Formula, Symmetry, Theory, Remark, Result
triclinic Cs2Al2O(VO4)2, "P-1, no. 2", ML-r2SCAN, -, vibrational free energy (50 K) 72.1 meV/atom
Zr2IrZnAu2In2, P-4m2, ML-r2SCAN, -, reflectance (633 nm) 49.4 %
tetragonal MgMoPd, "P4/nmm, no. 129", ML-r2SCAN, -, interband ε2 (2 eV) 28.3
orthorhombic Y2Rh2As3, "Cmcm, no. 63", ML-r2SCAN, -, interband ε2 (5 eV) 9.3
P2Fe3Ge2, R3m, ML-r2SCAN, -, magnetisation 0.004 T
tetragonal RhNbO4, "I41md, no. 109", ML-r2SCAN, -, widest phonon gap 43 cm-1
orthorhombic BaSr2Sn3As3P3, "I212121, no. 24", ML-r²SCAN+rVV10 and r²SCAN, -, mean longitudinal polar phonon 20.9 meV
hexagonal SrZn2Ga3, "P6/mmm, no. 191", ML-r2SCAN, -, reflectance (550 nm) 68.9 %
Ca21Mg14Nb15O10, I4cm, ML-r2SCAN, -, interband ε2 (5 eV) 4.06
RbSbF6, P42/mcm, ML-r2SCAN, -, formation energy with spin-orbit coupling -2.77 eV/atom
orthorhombic Ag7GaGe2, "Cmmm, no. 65", ML-r2SCAN, -, states at Fermi level 0.307 per eV per atom
VSi-terminated trivanadium silicide (001)/iridium(111) interface, -, ML-r²SCAN+rVV10, this method failed a lab check, work of adhesion (at most twice the metal's surface energy) 5.3 J/m²
tetragonal AlInAs2(100) [zincblende (110)] covered by hexagonal manganese arsenide (10-10), -, ML-r²SCAN+rVV10, -, interface dipole 0.34 eV
orthorhombic ordered Ca0.5Sr0.5Cu5, "Pmmm, no. 47", ML-r2SCAN, -, lowest plasma frequency 4.59 eV
Mg5P4Ag, P4/mmm, ML-r2SCAN, -, interband ε2 (1.5 eV) 3.00
monoclinic Ba2PAg, "P21/m, no. 11", ML-r2SCAN, -, Debye temperature 179 K
SrNiPt3O8, R-3m, ML-r²SCAN+U, -, universal anisotropy index 3.5
cubic Nb6RuPt, "Pm-3, no. 200", ML-r2SCAN, -, interband ε2 (1 eV) 65
Mg2Al2O5, P-1, ML-DD-r²SCANH with spin-orbit coupling, -, excess of the least direct gap over the band gap by DD-r2SCANH 0.018 eV
Y4HfSb5, Immm, ML-r²SCAN+rVV10, -, permittivity at 633 nm (ε2) 12.3
monoclinic Sn3MoO6, "P21, no. 4", ML-HSE06, -, estimated least direct gap with spin-orbit coupling 1.93 eV
"tetragonal bismuth oxychloride (001)/titanium dioxide (110) (P42/mnm) junction, lattice match 2", -, ML-r²SCAN+rVV10 with HSE06 band edges, -, conduction offset (film less substrate) -0.20 eV
Zr4NiN, I422, ML-r2SCAN, -, elastic constant (C44) 41.1 GPa
hexagonal BiTeF, "P63mc, no. 186", ML-r²SCAN+rVV10, -, Debye temperature of the mean phonon frequency 236 K